Estimates, from a fitted model

# ML-estimated electrical resistivity [μΩ cm]; ML-estimated highest phonon frequency [cm⁻¹]; ML-estimated coefficient of thermal conductivity [W/(m K)]
CeC, 110, 655, 10.6
Fe5B1.46P1.54 [I4/mcm, no. 140], 127, 688, 10.6
Ta0.42Sc0.58N, 31.8, 641, 38.8
Fe0.97Al0.03, 16.7, 328, 55
Mn2AlCu2 [Cmmm], 45.7, 328, 19.8
SAl1.4In0.6, 41.2, 402, 18.4
PtBiLaCa, 106, 167, 7.1
La0.22Lu0.78As, 101, 205, 2.48